Al0.75Ga0.25As0.5625Sb0.4375/In0.125Al0.875As on GaAs0.625Sb0.375(110)
functional: ML-HSE06 with spin–orbit coupling
remark: this method failed a lab check
conduction band offset Ec(In₀.₁₂₅Al₀.₈₇₅As) − Ec(Al₀.₇₅Ga₀.₂₅As₀.₅₆₂₅Sb₀.₄₃₇₅): -0.07 eV

AlGaSb (Al fraction 0.875)/GaAs heterostructure, coherently strained to (110)-oriented InP
functional: ML-HSE06 with spin–orbit coupling
remark: this method failed a lab check
valence band offset Ev(Al₀.₈₇₅Ga₀.₁₂₅Sb) − Ev(GaAs): 0.41 eV

TaAsB [P-6m2], (11-22) surface
functional: ML-r²SCAN
electron work function: 4.43 eV

Y4ScSe4 [I4/m]
functional: ML-r²SCAN
electrical resistivity at 300 K: 80 μΩ-cm

tetragonal Au1 Ge2 Ru4 [I4/mmm]
functional: ML-r²SCAN
E_f: 0.05 eV/atom

Na(110)/In(001) junction
functional: ML-r²SCAN+rVV10
remark: this method failed a lab check
ideal work of separation (W_sep): 0.93 J/m^2

orthorhombic C4 Li1 O1 Zr2 [Immm]
functional: ML-r²SCAN
estimated band-gap energy: 0.00 eV

CaV4S8 [F-43m], (110) surface
functional: ML-r²SCAN
E_vac − E_VBM: 5.26 eV